Estimates, from a fitted model

Columns: ML-estimated band gap [eV]; ML-estimated bulk modulus [GPa]; ML-estimated thermal conductivity [W/m·K]
yttrium tin platinum oxide (Y2Sn0.4Pt1.6O7): 2.2, 199, 3.41
silver cadmium bromide (AgCdBr3): 3.1, 24.0, 0.449
K2AgYbCl6: 3.2, 25.2, 0.91
Bi7O18Sb3: 2.8, 92, 1.58
Ca5(Fe7O13)2: 1.6, 176, 5.7
titanium cadmium chloride (TiCdCl4): 2.4, 17.4, 0.96
erbium bromide (Er3Br8): 5.0, 18.0, 1.22
potassium tungsten oxide (K4WO5): 3.8, 41.9, 1.50
ZnS0.25O0.75 (#216): 2.9, 117, 11.5
K2Se13Ti6: 0.32, 31.3, 0.94
SmS0.9Se0.1I: 2.8, 29.0, 0.94
samarium indium cobalt oxide (Sm2InCoO6): 2.0, 179, 2.57
strontium europium aluminum oxide (Sr0.98Eu0.02Al4O7) (#15): 6.1, 120, 5.01
P-1 Si15Ag: 0.78, 85, 11.9
ZnLa12(H5O12)2: 5.0, 87, 2.06
Ge0.5Sn0.5O2: 4.0, 223, 36.9
P-3m1 Ce2Se1.5O1.5: 1.9, 78, 2.56
BeLi2O6Si2: 8.3, 97, 4.86
Al0.9Ga0.1As0.85Sb0.15: 1.8, 71, 12.1
Br4I2Rb2Sn: 1.9, 11.6, 0.450
ScCuCa0.0085Sr0.0015O2: 3.9, 146, 5.9
InCsMo1.92Cr0.08O8: 3.8, 25.6, 2.17
Cd3Cl2Cu2O4: 1.6, 71, 3.16
NaSn0.3Pb0.7AsS4 (#58): 1.9, 23.1, 0.65